Wherever a method is named below, the value is a machine-learned estimate of what it would give, not a calculation or measurement. Some random noise has been added.

We report the ML-r2SCAN+rVV10 relaxed film-substrate work of separation for a layer of Ag (111) on a substrate of Si-terminated A15-type V3Si (111) with 3.5 Cl atoms per square nanometre sandwiched between them (remark: this method has passed no lab check, and failed one on pairs that react) as 0.4 J m⁻².
At the ML-DFT-r2SCAN level, the interfacial dopant segregation energy for the Lu3Si5/Ge (111) heterointerface hosting C at a site normally held by Ge (remark: an idealized interface) is about -2.05 eV.
In this work, the best-site segregation energy for one Al atom in place of a host Ge atom at the junction of LaSi (FeB type) and Ge (110) (remark: an idealized interface) at the ML-DFT-r2SCAN level is -0.8 eV.
For Mn on Ge's site next to Sr on Si's site in zinc-blende SiGe (F-43m, an ordered alloy), the binding energy Eb (positive means attraction) for neutral pair from neutral constituents at the ML-DFT-HSE06 level of theory is 2.2 eV.
The ML-DFT-HSE06 number for the association energy (positive = bound) for neutral pair from neutral constituents of the Re–Sc complex (Re_Be–Sc_i) in wurtzite beryllia (#186) is about 0.3 eV.
Note that the ML-DFT-r2SCAN relaxed separation work for Pd (001) on X2 oxyorthosilicate-type Y2SiO5 (-111) with C impurities at 1.1e15 cm⁻² where the two meet (remark: not checked against measurements) is 0.4 J m⁻².
Turning to the Mo interstitial held at the InV cluster in diamond cubic Si (Fd-3m), the ML-DFT-HSE06 sequential binding energy (energy with which the preformed neutral cluster holds one further neutral interstitial) amounts to 2.35 eV.
Modelling a single Co interstitial placed at the amorphous Sc0.9Hf0.1O1.55-on-Si (100) interface (remark: an idealized interface; a learned potential made the glass) with ML-DFT-r2SCAN, one finds that the dopant segregation energy (best interface site relative to the semiconductor interior, negative if the interface is preferred) is about 0.1 eV.
According to ML-DFT-HSE06, the pair binding energy for neutral defects (energy released on pairing) for a cobalt interstitial defect neighboring magnesium substituting for silicon (Co_i–Mg_Si) in zinc blende Si0.5Ge0.5 (chemically ordered alloy) equals 1.8 eV.
